Surrogate-model predictions

Q: What does ML-predicted HSE06 give for C(i) carrying total charge +2 in GaAs [F-43m] (zinc-blende)?
A: The diffusion barrier is 1.1 eV.

Task: estimate the ML-estimated HSE06 result for Si substituting for Cu as a nearest neighbour of Na substituting for Cu in cuprite Cu2O.
Answer: binding energy for all-neutral constituents 0.25 eV

Task: estimate the ML-estimated r2SCAN result for S migration by the interstitial mechanism in MgO [Fm-3m] (rock-salt, charge -2).
Answer: energy barrier for diffusion (excluding formation) 1.66 eV

Q: What does ML-HSE06 give for a single Mn atom replacing Ge next to one Mn atom in place of a host Ge atom in rutile GeO2 (remark: shallow levels aren't counted)?
A: The ε(0/-1) above the valence band maximum is 2.49 eV.